| compound | functional | remark | ΔE$_c$ (insulator relative to the semiconductor) [eV] |
|---|---|---|---|
| a-In$_{0.7}$Hf$_{0.3}$O$_{1.65}$ in contact with GaN | ML-r2SCAN with hybrid band edges | a learned potential made the glass; this method failed a lab check | -0.80 |
| amorphous Nb0.8Ti0.2O2.4 on monolayer MoSe2 | ML-r2SCAN with hybrid band edges | a learned potential made the glass; this method failed a lab check | -0.10 |
| a-Dy$_{0.9}$La$_{0.1}$O$_{0.91}$N$_{0.39}$ in contact with Si | ML-r2SCAN with hybrid band edges | a learned potential made the glass; this method failed a lab check; 4f levels left out | 1.00 |
| a-Dy$_{0.6}$Al$_{0.4}$O$_{1.5}$ in contact with InGaP$_2$ | ML-r2SCAN with hybrid band edges | a learned potential made the glass; this method failed a lab check; 4f levels left out | 1.97 |
| a-Al$_{0.7}$Hf$_{0.3}$O$_{1.65}$ in contact with monolayer MoS$_2$ | ML-r2SCAN with hybrid band edges | a learned potential made the glass; this method failed a lab check | 2.36 |
| amorphous B2Si2O7 on GaN | ML-r2SCAN with hybrid band edges | a learned potential made the glass; this method failed a lab check | 4.48 |
| a-Zr$_{0.9}$La$_{0.1}$O$_{1.95}$ in contact with 4H-SiC | ML-r2SCAN with hybrid band edges | a learned potential made the glass; this method failed a lab check | 0.30 |
| a-La$_{0.8}$Nb$_{0.2}$O$_{1.8}$Cl$_{0.2}$ in contact with GaN | ML-r2SCAN with hybrid band edges | a learned potential made the glass; this method failed a lab check | 1.73 |
| amorphous Si0.5Sm0.5O1.27N0.32 on GaN | ML-r2SCAN with hybrid band edges | a learned potential made the glass; this method failed a lab check; 4f levels left out | 2.23 |
| a-Ba$_2$Y$_2$O$_5$ in contact with 4H-SiC | ML-r2SCAN with hybrid band edges | a learned potential made the glass; this method failed a lab check | -0.29 |
| a-Cr$_{0.7}$Ti$_{0.3}$O$_{1.65}$ in contact with GaN | ML-r2SCAN with hybrid band edges | a learned potential made the glass; this method failed a lab check | 0.92 |
| a-Ga$_{0.6}$Pr$_{0.4}$O$_{0.91}$N$_{0.39}$ in contact with SiGe | ML-r2SCAN with hybrid band edges | a learned potential made the glass; this method failed a lab check; 4f levels left out | 0.94 |